Rough figures, taken from calculations and perturbed at random

monoclinic HfO2 (P21/c), La atom occupying a Hf site next to N at an O site
functional: approximate HSE06
remark: La_Hf–N_O(+4) may not be converged; the host may rearrange around La_Hf–N_O(+3); the host may rearrange around La_Hf–N_O(+4)
E(+4/+3) − E_VBM: 0.25 eV